## BeTi2O5 in Cmcm
ML-r²SCAN results
remark: without LO-TO splitting
highest phonon wavenumber at q = 0 (without LO–TO splitting): 916 cm^-1

## As2Mn3 in Ia-3
ML-r²SCAN results
remark: without LO-TO splitting
highest phonon wavenumber at q = 0 (without LO–TO splitting): 249 cm^-1

## CoMgS2 in I-42d
ML-r²SCAN results
remark: without LO-TO splitting
highest phonon wavenumber at q = 0 (without LO–TO splitting): 345 cm^-1

## BaLi2S4Sn2 in R-3m
ML-r²SCAN+rVV10 results
remark: without LO-TO splitting
highest phonon wavenumber at q = 0 (without LO–TO splitting): 362 cm^-1

## Br2Mn in P-3m1
ML-r²SCAN+U+rVV10 results
remark: without LO-TO splitting
highest phonon wavenumber at q = 0 (without LO–TO splitting): 213 cm^-1

## O6SbYZn2 in R-3
ML-r²SCAN results
remark: without LO-TO splitting
highest phonon wavenumber at q = 0 (without LO–TO splitting): 714 cm^-1

## S11Ti10 in P-421m
ML-r²SCAN+U results
remark: without LO-TO splitting
highest phonon wavenumber at q = 0 (without LO–TO splitting): 418 cm^-1

## CoGeSe3 in C2/m
ML-r²SCAN+rVV10 results
remark: without LO-TO splitting
highest phonon wavenumber at q = 0 (without LO–TO splitting): 305 cm^-1

## HgZnS2 in I-42d
ML-r²SCAN results
remark: without LO-TO splitting
highest phonon wavenumber at q = 0 (without LO–TO splitting): 315 cm^-1

## CaCuGe2O6 in C2/c
ML-r²SCAN+U results
remark: without LO-TO splitting
highest phonon wavenumber at q = 0 (without LO–TO splitting): 851 cm^-1

## B2BaH8 in Aea2
ML-r²SCAN results
remark: without LO-TO splitting
highest phonon wavenumber at q = 0 (without LO–TO splitting): 2516 cm^-1

## cubic KO3Ta
ML-r²SCAN results
remark: without LO-TO splitting
highest phonon wavenumber at q = 0 (without LO–TO splitting): 514 cm^-1

## FHK in C2/m
ML-r²SCAN+rVV10 results
remark: without LO-TO splitting
highest phonon wavenumber at q = 0 (without LO–TO splitting): 2316 cm^-1

## Al2BiP in I-42d
ML-r²SCAN results
remark: without LO-TO splitting
highest phonon wavenumber at q = 0 (without LO–TO splitting): 419 cm^-1

## Cl8Cs2Hg3 in C2/m
ML-r²SCAN+rVV10 results
remark: without LO-TO splitting
highest phonon wavenumber at q = 0 (without LO–TO splitting): 285 cm^-1

## CaLi4Ni3O16P4 in Pm
ML-r²SCAN+U results
remark: without LO-TO splitting
highest phonon wavenumber at q = 0 (without LO–TO splitting): 1159 cm^-1